Machine-learning estimates, not calculations

Calculations on a $\mathrm{P_{Al}}$-$\mathrm{S_{O}}$ pair in alpha-aluminum oxide with ML-estimated HSE06 yield an E$_{bind}$ (positive means attraction) for n-type limit, E$_{F}$ = E$_{c}$ of 1.31 eV. Calculations on a $\mathrm{Ga_{Hf}}$-$\mathrm{Na_{Zr}}$ pair in HZO (Pc) (ordered mixed crystal) with estimated HSE06 yield an E$_{bind}$ (positive means attraction) for $\mathrm{Ga_{Hf}}^{-}$ + $\mathrm{Na_{Zr}}^{0}$ → ($\mathrm{Ga_{Hf}}$–$\mathrm{Na_{Zr}}$)$^{-}$ of 0.97 eV. Calculations on interstitial Cr next to interstitial vanadium (V, which isn't a vacancy) in monoclinic ZrO2 (P21/c) with surrogate HSE06 yield an E$_{bind}$ (positive means attraction) for n-type limit, E$_{F}$ = E$_{c}$ of 0.57 eV. With surrogate HSE06, we obtain for a $\mathrm{As_{Hf}}$-$\mathrm{Nb_{Hf}}$ pair in monoclinic hafnia (P2$_{1}$/c) an E$_{bind}$ (positive means attraction) for $\mathrm{As_{Hf}}^{-}$ + $\mathrm{Nb_{Hf}}^{0}$ → ($\mathrm{As_{Hf}}$–$\mathrm{Nb_{Hf}}$)$^{-}$ of 0.14 eV.